compound & functional & mass density [g cm⁻³] \\
\hline
amorphous Si52Al36Ti12 oxide & an ML model of a learned potential & 2.47 \\
non-crystalline silicon lanthanum magnesium oxide (Si$_{0.59}$La$_{0.23}$Mg$_{0.18}$O$_{1.705}$) & an ML model of a learned potential & 3.48 \\
non-crystalline yttrium silicon hafnium oxide (Y$_{0.51}$Si$_{0.38}$Hf$_{0.11}$O$_{1.745}$) & an ML model of a learned potential & 4.42 \\
amorphous As17Si4S64Te15 & an ML model of a learned potential & 3.10 \\
amorphous Si61Be39 oxynitride with 39% N & an ML model of a learned potential & 2.75 \\
non-crystalline Se-Sb-Te (34 at.% Sb and 27 at.% Te, balance Se) & an ML model of a learned potential & 5.51 \\
non-crystalline magnesium aluminum scandium oxide (Mg$_{0.41}$Al$_{0.4}$Sc$_{0.19}$O$_{1.295}$) & an ML model of a learned potential & 3.13 \\
non-crystalline Se-As-Te-Si (24 at.% As, 12 at.% Te and 6 at.% Si, balance Se) & an ML model of a learned potential & 4.24 \\
non-crystalline Al-La-Si-O (cation ratio Al:La:Si = 77:18:5) & an ML model of a learned potential & 3.69 \\
non-crystalline Si-Sc-O (cation ratio Si:Sc = 90:10) & an ML model of a learned potential & 2.27 \\
non-crystalline silicon magnesium scandium oxide (Si$_{0.52}$Mg$_{0.44}$Sc$_{0.04}$O$_{1.54}$) & an ML model of a learned potential & 2.61 \\
non-crystalline Se-Te-Al-As (35 at.% Te, 15 at.% Al and 13 at.% As, balance Se) & an ML model of a learned potential & 4.72 \\
non-crystalline Se-Ge-Te-As (19 at.% Ge, 15 at.% Te and 12 at.% As, balance Se) & an ML model of a learned potential & 4.31 \\
amorphous As oxynitride with 12% N & an ML model of a learned potential & 3.76 \\
non-crystalline Si$_{22.9}$Y$_{17.3}$O$_{35.9}$N$_{23.9}$ & an ML model of a learned potential & 3.96 \\
non-crystalline magnesium titanium tantalum oxide (Mg$_{0.61}$Ti$_{0.31}$Ta$_{0.08}$O$_{1.43}$) & an ML model of a learned potential & 4.21 \\